Learned estimates of DFT results:

Calculations on HfZr2Rh5 [Pbam] with ML-HSE06 yield a predicted Eg of 0.00 eV.
Calculations on titanium monosilicide/a-ZrO2 with ML-r2SCAN (remark: a learned potential made the glass; this method failed a lab check) yield a metal gate effective work function of 3.87 eV.
With ML-r²SCAN+U, we obtain for a neutral missing Li atom in LiH4IO6·H2O [P-1] (Li-rich regime) a defect formation energy of 5.88 eV.
Calculations on disodium acetylide [Immm] with ML-r²SCAN, quasi-harmonic to first order yield an average linear CTE at room temperature (r2SCAN) of 30.3 ×10⁻⁶ K⁻¹.
With ML-r²SCAN+rVV10, we obtain for fcc gold(111) on top of trigonal praseodymium(III) oxide (0001), coincidence cell 3 (remark: this method failed a lab check) an ideal work of separation (W_sep) of 0.81 J m-2.
Calculations on titanium disulfide/1L-WSi2N4 with ML-r²SCAN+rVV10 with HSE06 band edges (remark: this method failed a lab check) yield a Schottky barrier to the conduction band of 2.38 eV.
Calculations on Nb(110) on C(001) (diamond structure) with ML-r²SCAN+rVV10 with HSE06 band edges yield a Schottky barrier to the conduction band of 4.18 eV.
Calculations on a neutral missing Te atom in Ba6Mg2As2Te5 [R-3m] (Te-rich regime) with ML-r²SCAN+rVV10 yield a defect formation energy of 4.46 eV.
Calculations on a ScPd/AlGaAs2(110) Schottky junction with ML-r²SCAN with HSE06 band edges (remark: this method failed a lab check) yield a Schottky barrier to the conduction band of 0.71 eV.
Calculations on a Hf substitutional on Zr in MgZrN2 [R-3m] with ML-r²SCAN with HSE06 band edges (remark: further charges may be stable) yield a donor level (+1/0) above Ev of 0.01 eV.
With ML-r2SCAN, we obtain for non-crystalline Al2O3-SiO2-La2O3 (molar ratio 34.5:59.2:6.3) (remark: a learned potential made the glass) a formation energy of -3.09 eV/atom.
With ML-r2SCAN, we obtain for SrCaFe4Si4 [P4/nmm] a formation energy of -0.31 eV/atom.